Surrogate-model predictions

Crystal	Symmetry	System	Functional	Result
TiO2	I41/amd	tantalum migration by the interstitial mechanism, anatase, charge +5	estimated HSE06	migration enthalpy 2.34 eV
GaN	-	interstitial Re atoms with charge +3, wurtzite	ML-predicted HSE06	migration energy 1.71 eV